## C13H15NO4 (P-1), O_i defect
ML-DFT-HSE06 results
remark: further charges may be stable
(1+/0) donor level above the valence band: 0.48 eV

## In2Mn4ErAs2O15 (P-4m2)
ML-r²SCAN+U results
remark: 4f levels left out
predicted E_gap: 1.24 eV

## a-Y–Mg–Te (12 at.% Y, 10 at.% Mg and 78 at.% Te)
ML-r²SCAN with HSE06's shift results
remark: a learned potential made the glass; this method failed a lab check
predicted Tauc bandgap E_g: 0.94 eV

## Li(111)/PbTe(110) interface
ML-r²SCAN+rVV10 results
remark: this method failed a lab check
work of separation (WoS): 1.30 J/m^2

## ZnY4LiAs4Se2 (Iba2)
ML-DFT-r2SCAN results
direction-averaged coefficient of linear thermal expansion (CLTE) at 300 K: 12.8 ×10⁻⁶ K⁻¹

## Nb4Si (P4/mbm)
ML-DFT-r2SCAN results
predicted E_gap: 0.00 eV

## In5Zn2Te12 (Fmm2)
ML-r²SCAN+rVV10 results
ΔH_f: -0.34 eV per atom

## InV3Se3 (P63/m)
ML-DFT-HSE06 results
predicted E_gap: 0.50 eV

## YNb2 (P42/mnm), Y_Nb + Nb_Y antisite pair, charge: 0
ML-DFT-r2SCAN results
site-exchange energy for two neighboring atoms: 1.14 eV

## F-43m CdSe(110) on Fm-3m SrCl2(111)
ML-r²SCAN+rVV10 with HSE06 band edges results
valence band offset ΔE_v (positive if lower in SrCl2): 2.24 eV

## K(110) on ZrO2(111) (baddeleyite structure)
ML-r²SCAN+rVV10 results
remark: this method failed a lab check
interfacial cleavage energy: 0.44 J/m^2

## LaB6Te8 (R-3)
ML-DFT-r2SCAN results
K_0: 19.5 GPa

## PbSrLi2P2O8 (P-4)
ML-DFT-r2SCAN results
optical dielectric constant calculated with r2SCAN: 3.15

## Ni3CoZr4Sb4 (P-43m), (100) face
ML-DFT-r2SCAN results
specific surface energy: 1.69 J/m^2

## Rh solute in hcp Co at 550 K
ML-DFT-r2SCAN results
Gibbs free energy of grain boundary segregation: -0.19 eV

## lithium hexafluoroantimonate (R-3), (0001) face, from the bulk band edges
ML-DFT-r2SCAN results
ionization energy: 11.08 eV

## AlPd3Dy4 (Pmm2), (001) face
ML-RPBE results
DFT-RPBE adsorption energy E_ads of O: -2.07 eV

## monolayer WSSe (S side down) on Ir(111)
ML-r²SCAN+rVV10 with HSE06 band edges results
remark: this method failed a lab check
n-SBH: 0.75 eV

## PbCoHo (P-62m), V_Ho^0 defect, Ho-rich growth conditions
ML-DFT-r2SCAN results
formation enthalpy: 2.86 eV

## a-Hf0.5Al0.34Nb0.16Ox
ML-r²SCAN+rVV10 results
remark: a learned potential made the glass
modulus of elasticity: 141 GPa

## Ti2Co3Ge2 (R3m), (11-20) surface
ML-DFT-r2SCAN results
specific surface energy: 2.04 J/m^2

## SnMnBi2S6 (P21), V_Sn defect, in the growth environment that most promotes this defect
ML-r²SCAN+rVV10 with HSE06 band edges results
remark: further charges may be stable
defect formation energy with E_F halfway between the VBM and CBM: 1.42 eV

## LaTe deposited on diamond(100)
ML-DFT-r2SCAN results
γ_int: 4.16 J/m^2

## largely disordered BaLa deposited on a-HfO2
ML-DFT-r2SCAN results
remark: a learned potential made the glass; this method failed a lab check
eWF: 3.26 eV

## NaNbO3–AgTaO3 heterointerface, (001) orientation, at the in-plane lattice constant of SrTiO3
an ML model of a dielectric-dependent hybrid with spin–orbit coupling results
remark: this method failed a lab check
conduction band offset ΔE_c (positive if lower in NaNbO3): 0.49 eV

## Ag3S3O11H (P21/c)
ML-DFT-r2SCAN results
CBM effective mass: 0.56 m_e

## Ba2CeNpO6 (C2/c)
ML-DFT-r2SCAN results
remark: without LO-TO splitting
maximum zone-center phonon frequency (no LO-TO splitting): 653 cm^-1

## MoYGe (Pnma)
ML-DFT-HSE06 results
predicted E_gap: 0.00 eV

## amorphous Si37Ti32Mg31 oxide
ML-r²SCAN with HSE06's shift results
remark: a learned potential made the glass; this method failed a lab check
predicted Tauc bandgap E_g: 4.48 eV

## amorphous Ga33As14S53
ML-r²SCAN+D3 results
remark: a learned potential made the glass
predicted band gap E_g excluding band-tail states: 2.15 eV

## C6H20CoN2O12 (P-1)
ML-r²SCAN+U results
shear elastic modulus: 10.6 GPa

## Fe3BiO6 (P21/c), O_Bi + Bi_O antisite pair, charge: 0
ML-r²SCAN+U+rVV10 results
site-exchange energy for two neighboring atoms: 6.05 eV